Formula	Symmetry	System	Theory	Remark	Acceptor ionization energy (0/1-) [eV]
Cd2AgTlTe4	Pmn21, no. 31	I-for-Te substitution	ML-r2SCAN+rVV10 with HSE06 band edges	further charges may be stable	0.90